Machine-learning estimates, not calculations

{"compound": "orthorhombic Si2N2O", "system": "migration of the C_N–V_N pair, +2 charge state", "method": "ML-r²SCAN", "migration barrier [eV]": 3.95}
{"compound": "InGaZnO4", "space_group": "P2/m", "system": "Mn migration by the interstitial mechanism, ordered crystalline, charge +1", "method": "ML-estimated HSE06", "migration barrier [eV]": 0.55}
{"compound": "beta-Ga2O3", "space_group": "C2/m", "system": "Ca on Ga's site next to a vacancy of O", "method": "ML-HSE06", "remark": "shallow levels aren't counted", "transition level (+/-) above Ev [eV]": 3.27}
{"compound": "α-Al2O3", "space_group": "R-3c", "system": "Fe on Al's site next to a vacancy of O", "method": "ML-HSE06", "E_bind (positive means attraction) for Fermi level in the middle of the gap [eV]": 1.69}
{"compound": "tetragonal ZrO2", "system": "chlorine diffusing interstitially, +3 charge state", "method": "surrogate HSE06", "migration barrier [eV]": 1.61}
{"compound": "wurtzite AlN", "system": "carbon-manganese pair (CAl–MnAl)", "method": "estimated HSE06", "E_bind (positive means attraction) for (C_Al–Mn_Al) (q = -2) formed from C_Al (q = -1) + Mn_Al (q = -1) [eV]": 0.29}
{"compound": "ZnO", "space_group": "P63mc", "system": "In migration by the interstitial mechanism, wurtzite, charge +1", "method": "estimated HSE06", "migration barrier [eV]": 0.79}
{"compound": "zincblende CdTe", "system": "cadmium-selenium pair (CdTe–SeTe)", "method": "ML-estimated HSE06", "remark": "shallow levels aren't counted", "transition level (2+/0) above Ev [eV]": 1.08}
{"compound": "SnO2", "space_group": "P42/mnm", "system": "Fe migration by the interstitial mechanism, rutile, charge +4", "method": "ML-predicted HSE06", "migration barrier [eV]": 1.13}
{"compound": "2H-MoS2", "space_group": "P63/mmc", "system": "In on Mo's site next to Ti on Mo's site", "method": "ML-predicted HSE06", "remark": "shallow levels aren't counted", "triple acceptor level (2-/3-) above Ev [eV]": 0.98}
{"compound": "cubic Y2O3", "space_group": "Ia-3", "system": "cadmium-zirconium pair (CdY–ZrY)", "method": "ML-predicted HSE06", "E_bind (positive means attraction) for neutral defects [eV]": 4.59}
{"compound": "C", "space_group": "Fd-3m", "system": "Bi on C's site next to a vacancy of C", "method": "ML-estimated HSE06", "E_bind (positive means attraction) for (Bi_C–V_C) (q = 0) formed from Bi_C (q = +1) + V_C (q = -1) [eV]": 10.12}
{"compound": "CuAu-type In0.5Ga0.5As", "system": "boron-nitrogen pair (BIn–NAs), an ordered alloy", "method": "ML-estimated HSE06", "E_bind (positive means attraction) for (B_In–N_As) (q = 0) formed from B_In (q = 0) + N_As (q = 0) [eV]": -0.52}
{"compound": "bixbyite In2O3", "space_group": "Ia-3", "system": "Ge on In's site next to interstitial Cr", "method": "ML-HSE06", "E_bind (positive means attraction) for (Ge_In–Cr_i) (q = +2) formed from Ge_In (q = +1) + Cr_i (q = +1) [eV]": -0.02}
{"compound": "rhombohedral LaAlO3", "space_group": "R-3c", "system": "As on Al's site next to Mg on Al's site", "method": "ML-predicted HSE06", "E_bind (positive means attraction) for (As_Al–Mg_Al) (q = -3) formed from As_Al (q = -2) + Mg_Al (q = -1) [eV]": -0.17}
{"compound": "diamond cubic Si", "space_group": "Fd-3m", "system": "interstitial C next to interstitial Co", "method": "ML-estimated HSE06", "E_bind (positive means attraction) for (C_i–Co_i) (q = 0) formed from C_i (q = -1) + Co_i (q = +1) [eV]": 1.48}
{"compound": "β-Si3N4", "space_group": "P63/m", "system": "zirconium-lithium pair (Zr_Si–Li_i)", "method": "ML-estimated HSE06", "E_bind (positive means attraction) for (Zr_Si–Li_i) (q = 0) formed from Zr_Si (q = -1) + Li_i (q = +1) [eV]": 1.11}
{"compound": "Hf1 O2", "space_group": "Pca21", "system": "selenium-titanium pair (SeO–TiHf)", "method": "ML-predicted HSE06", "E_bind (positive means attraction) for (Se_O–Ti_Hf) (q = +4) formed from Se_O (q = +4) + Ti_Hf (q = 0) [eV]": 1.41}
{"compound": "diamond-cubic Ge", "space_group": "Fd-3m", "system": "Si on Ge's site next to Zn on Ge's site", "method": "estimated HSE06", "E_bind (positive means attraction) for (Si_Ge–Zn_Ge) (q = -2) formed from Si_Ge (q = 0) + Zn_Ge (q = -2) [eV]": -0.05}
{"compound": "AlAs", "space_group": "F-43m", "system": "C migration by the vacancy mechanism, zinc-blende, on Al's site, paired with a vacancy of Al, charge -2", "method": "ML-estimated r²SCAN", "migration barrier [eV]": 2.58}
{"compound": "4H-SiC", "space_group": "P63mc", "system": "scandium-selenium pair (ScSi–SeSi)", "method": "estimated HSE06", "remark": "shallow levels aren't counted", "donor level (+/0) above Ev [eV]": 2.31}
{"compound": "zincblende GaSb", "system": "carbon diffusing interstitially, -2 charge state", "method": "ML-estimated r²SCAN", "migration barrier [eV]": 0.78}
{"compound": "h-BN", "space_group": "P63/mmc", "system": "carbon-copper pair (C_B–Cu_i)", "method": "ML-estimated HSE06", "E_bind (positive means attraction) for Fermi level at the valence band maximum [eV]": -1.74}
{"compound": "wurtzite GaN", "space_group": "P63mc", "system": "silicon-tin pair (SiN–SnGa)", "method": "ML-predicted HSE06", "remark": "shallow levels aren't counted", "donor level (+/0) above Ev [eV]": 0.89}